Learned estimates of DFT results for possibly hypothetical materials (not simulated directly)

According to ML-r2SCAN, RbSrB5O9 [P21/c] has a mean electron mass of 0.60 electron masses.
According to ML-r2SCAN, without spin-orbit coupling, over all directions, LiYSe2 [R-3m] has a mean electron mass of 0.47 electron masses.
At the ML-r2SCAN+rVV10 level, LaI2F [Cmcm] shows a mean electron mass of 1.95 electron masses.
At the ML-r2SCAN level, Ba3In2Ge3O12 [Ia-3d] shows a mean electron mass of 0.34 electron masses.
At the ML-r2SCAN+U level, Ca2MoWF12 [R-3] shows a mean electron mass of 19.1 electron masses.
According to ML-r2SCAN+rVV10, NaPrS4 [P4/nbm] has a mean electron mass of 0.60 electron masses.
According to ML-r2SCAN+rVV10, Cs2ZrTe3 [P21/c] has a mean electron mass of 0.90 electron masses.
According to ML-r2SCAN+rVV10, C10H12ClN3O [P-1] has a mean electron mass of 6.1 electron masses.
At the ML-HSE06+SOC level, SrAgP [P-62m] shows a mean electron mass of 0.157 electron masses.
At the ML-r2SCAN level, EuHf(ScO3)2 [R-3] shows a mean electron mass of 1.49 electron masses.
At the ML-r2SCAN level, Li3MnCrO8 [R3m] shows a mean electron mass of 12.3 electron masses.
At the ML-r2SCAN+rVV10 level, InBrI2 [Cccm] shows a mean electron mass of 0.60 electron masses.
At the ML-r2SCAN level, NaMgAl5H2O10 [R-3m] shows a mean electron mass of 0.50 electron masses.
According to ML-r2SCAN, Ag2HfAs2S6 [C2/m] has a mean electron mass of 0.54 electron masses.
At the ML-r2SCAN level, K2Sn(SeO4)2 [R-3m] shows a mean electron mass of 0.65 electron masses.
At the ML-r2SCAN+U level, Ag2Co3(As2O7)2 [P-1] shows a mean electron mass of 0.40 electron masses.